Machine-learning estimates, not calculations

[surrogate HSE06] rutile GeO2, lutetium–vacancy complex (Lu_{Ge}–v_{Ge}) (remark: shallow levels aren't counted): transition level above valence band (-3/-4) = 2.36 eV